Output of a DFT surrogate for known or invented materials

With ML-r2SCAN and r2SCAN+rVV10, we obtain for Tl2AgTaS4 (No. 70) an electronic part of the relative permittivity (εel) of 6.1.

With ML-r2SCAN+rVV10, we obtain for a-Si0.82Nb0.18O1.202N0.592 (remark: a learned potential made the glass) a mass density of 3.1 g/cm^3.

With ML-r2SCAN+rVV10 with HSE06 band edges, we obtain for P-3m1 La2O2Se (01-11)/Fd-3m Si (111) an Ev(La2O2Se) - Ev(Si) of -1.7 eV.

With ML-HSE06 hybrid DFT, we obtain for RaCdSiTe4 (No. 40) a predicted band gap of 1.8 eV.

Calculations on Cu (001)/CaCO3 (10−14) with ML-r2SCAN+rVV10 with HSE06 band edges yield a Schottky barrier to the conduction band of 3.5 eV.

With ML-r2SCAN meta-GGA, we obtain for VSrGeF6 (No. 149) a conduction-band effective mass of 0.8 m_e.

With ML-r2SCAN with HSE06's shift, we obtain for amorphous 53Ta2O5·24Al2O3·23B2O3 (remark: a learned potential made the glass; this method failed a lab check) a predicted Tauc gap energy ET of 4.9 eV.

Calculations on C15H10F2O (No. 2) with ML-r2SCAN+rVV10 yield a hole effective mass mh* of 9 m_e.

Calculations on Na3InAt6 (P-31c) with ML-r2SCAN and r2SCAN+rVV10 yield a static dielectric constant of 9.

Calculations on SrGeTeO6 (No. 166) with ML-r2SCAN meta-GGA yield a static dielectric constant of 9.

With ML-r2SCAN with HSE06 band edges, we obtain for ScPd2Ga on AlGaN2(0001) (remark: this method failed a lab check) a Schottky barrier to the conduction band of 1.8 eV.

Calculations on the point defect Nb_Ti in In2Ti2O7 (No. 12) (defect formation energy minimized over growth conditions) with ML-r2SCAN with HSE06 band edges (remark: further charges may be stable) yield a formation energy with the Fermi level at midgap of -0.2 eV.